Estimates from a network trained on simulations for real and hypothetical materials:

When a La2AlPd2(11-22) slab [P-31m] is calculated with ML-r2SCAN, the azimuthally averaged tensile surface stress is 0.9 N/m. When Na2CaCdF6 [P21/c] is calculated with ML-r2SCAN, the maximum phonon wavenumber is 498 cm⁻¹.